antimonene monolayer on an Au(110) electrode | ML-r²SCAN+rVV10 | unrelaxed work of separation 1.13 J/m²
h-BN monolayer on a Ti<sub>2</sub>CCl<sub>2</sub> electrode | ML-r²SCAN+rVV10 | unrelaxed work of separation 0.26 J/m²
WSi<sub>2</sub>N<sub>4</sub> monolayer on a TaC(100) electrode | ML-r²SCAN+rVV10 | unrelaxed work of separation 0.44 J/m²
ZrS<sub>2</sub> monolayer on a ZrSiS electrode | ML-r²SCAN+rVV10 | unrelaxed work of separation 0.27 J/m²
monolayer WSi2N4 on Sc(10-10) | ML-r²SCAN+rVV10 | unrelaxed work of separation 0.42 J/m²
WSi<sub>2</sub>N<sub>4</sub> monolayer on a PtTe electrode | ML-r²SCAN+rVV10 | unrelaxed work of separation 0.30 J/m²
WSSe monolayer (Se side down) on a Fe(110) electrode | ML-r²SCAN+rVV10 | unrelaxed work of separation 1.19 J/m²
WSSe monolayer (S side down) on a RuAl(110) electrode | ML-r²SCAN+rVV10 | unrelaxed work of separation 1.39 J/m²
α-In<sub>2</sub>Se<sub>3</sub> monolayer (tetrahedral In down) on a Co(10-10) electrode | ML-r²SCAN+rVV10 | unrelaxed work of separation 3.02 J/m²
monolayer MoSSe (Se side down) on VS2 | ML-r²SCAN+rVV10 | unrelaxed work of separation 0.35 J/m²
monolayer α-In2Se3 (octahedral In down) on NiSi2(110) | ML-r²SCAN+rVV10 | unrelaxed work of separation 0.71 J/m²
SnSe monolayer on a TaSe<sub>2</sub> electrode | ML-r²SCAN+rVV10 | unrelaxed work of separation 0.42 J/m²
PtSe<sub>2</sub> monolayer on an As(0001) electrode | ML-r²SCAN+rVV10 | unrelaxed work of separation 0.29 J/m²
GaS monolayer on a Mg(10-10) electrode | ML-r²SCAN+rVV10 | unrelaxed work of separation 0.28 J/m²
monolayer GaSe on NiSi2(110) | ML-r²SCAN+rVV10 | unrelaxed work of separation 0.33 J/m²
α-In<sub>2</sub>Se<sub>3</sub> monolayer (tetrahedral In down) on a NiAl(110) electrode | ML-r²SCAN+rVV10 | unrelaxed work of separation 0.34 J/m²
GaS monolayer on a 1T-TaSe<sub>2</sub> electrode | ML-r²SCAN+rVV10 | unrelaxed work of separation 0.26 J/m²
phosphorene monolayer on an IrO<sub>2</sub>(110) electrode | ML-r²SCAN+rVV10 | unrelaxed work of separation 2.65 J/m²
SnO monolayer on an Al(100) electrode | ML-r²SCAN+rVV10 | unrelaxed work of separation 0.51 J/m²
monolayer HfSe2 on VTe2 | ML-r²SCAN+rVV10 | unrelaxed work of separation 0.27 J/m²
ZrNCl monolayer on a Pb(111) electrode | ML-r²SCAN+rVV10 | unrelaxed work of separation 0.33 J/m²
SnS monolayer on a CoSi<sub>2</sub>(110) electrode | ML-r²SCAN+rVV10 | unrelaxed work of separation 1.46 J/m²
PtSe<sub>2</sub> monolayer on a ZrC(100) electrode | ML-r²SCAN+rVV10 | unrelaxed work of separation 0.78 J/m²
arsenene monolayer on a Cd(10-10) electrode | ML-r²SCAN+rVV10 | unrelaxed work of separation 0.39 J/m²
PdS<sub>2</sub> monolayer on an Ag(110) electrode | ML-r²SCAN+rVV10 | unrelaxed work of separation 0.81 J/m²
MoTe<sub>2</sub> monolayer on a CoSi<sub>2</sub>(110) electrode | ML-r²SCAN+rVV10 | unrelaxed work of separation 0.82 J/m²
ZrNCl monolayer on a VN(100) electrode | ML-r²SCAN+rVV10 | unrelaxed work of separation 0.54 J/m²
ZrS<sub>2</sub> monolayer on a RuO<sub>2</sub>(110) electrode | ML-r²SCAN+rVV10 | unrelaxed work of separation 0.32 J/m²
WS<sub>2</sub> monolayer on a VN(100) electrode | ML-r²SCAN+rVV10 | unrelaxed work of separation 0.57 J/m²
monolayer BiOI on Sn(101) | ML-r²SCAN+rVV10 | unrelaxed work of separation 0.27 J/m²
monolayer BiOI on As(0001) | ML-r²SCAN+rVV10 | unrelaxed work of separation 0.23 J/m²
GaS monolayer on a Tl(10-10) electrode | ML-r²SCAN+rVV10 | unrelaxed work of separation 0.29 J/m²